Estimates for ideal, clean interfaces

Compound & Functional & Remark & Work of separation [J m⁻²] \\
\hline
Ag$_3$PS$_4$ (010) (Pmn2$_1$)/Li$_3$N (11-20) (P6/mmm) & ML-estimated r²SCAN+rVV10 & - & 1.42 \\
ZnF$_2$ (101) (P4$_2$/mnm)/PbO (100) (Pbcm) & ML-estimated r²SCAN+rVV10 & - & 0.38 \\
NiAl (110) (Pm-3m)/PrPt$_2$ (110) (Fd-3m) & ML-estimated r²SCAN+rVV10 & - & 3.05 \\
Sc$_2$O$_2$S (0001) (P6$_3$/mmc)/SnF$_3$ (111) (Fm-3m) & ML-estimated r²SCAN+rVV10 & - & 0.71 \\
Pm-3m TiIr3(100) on R-3m RbLaS2(10-11) & ML-estimated r²SCAN+rVV10 & this method failed a lab check: work of separation & 1.5 \\
BaNb$_7$O$_9$ (001) (P4/mmm)/TaN (10-10) (P-6m2) & ML-estimated r²SCAN+rVV10 & - & 1.94 \\
YRh$_2$ (110) (Fd-3m)/InP (110) (F-43m) & ML-estimated r²SCAN+rVV10 & this method failed a lab check: work of separation & 2.7 \\
MnTe (10-10) (P6$_3$/mmc)/BaTiO$_3$ (100) (P4mm) & ML-estimated r²SCAN+rVV10 & - & 0.49 \\
Pm-3n Nb3Au(110) on Pnma TiSi(110) & ML-estimated r²SCAN+rVV10 & - & 4.8 \\
IrSi (101) (Pnma)/Xe (111) (Fm-3m) & ML-estimated r²SCAN+rVV10 & this method failed a lab check: work of separation & 0.26 \\
Li (100) (Im-3m)/NbN (100) (Fm-3m) & ML-estimated r²SCAN+rVV10 & - & 1.61 \\
YCu$_5$ (0001) (P6/mmm)/Pt$_3$Si (11-1) (C2/m) & ML-estimated r²SCAN+rVV10 & - & 3.87 \\